{"formula": "Sr2ZrWO6", "sg": "P21/c, monoclinic", "xc": "ML-r2SCAN+U", "Debye temperature [K]": 466}
{"formula": "Cd3V2O8", "sg": "Cc, monoclinic", "xc": "ML-r²SCAN", "Debye temperature [K]": 330}
{"formula": "Co2CrGa", "sg": "P1, triclinic", "xc": "ML-r²SCAN", "Debye temperature [K]": 472}
{"formula": "Ti2Mn4Si3B2Ir4", "sg": "P-3m1, trigonal", "xc": "ML-r²SCAN", "Debye temperature [K]": 466}
{"formula": "BaCo(TiO3)2", "sg": "C2/c, monoclinic", "xc": "ML-r²SCAN", "Debye temperature [K]": 397}
{"formula": "MgCoRh2N", "sg": "P4/mmm", "xc": "ML-r²SCAN", "Debye temperature [K]": 475}
{"formula": "Mg5Al2Os6Pt15Rh8", "sg": "Cmme, orthorhombic", "xc": "ML-r²SCAN", "Debye temperature [K]": 359}
{"formula": "Zn3Cu3Si2Pd8", "sg": "R-3m, rhombohedral", "xc": "ML-r²SCAN", "Debye temperature [K]": 289}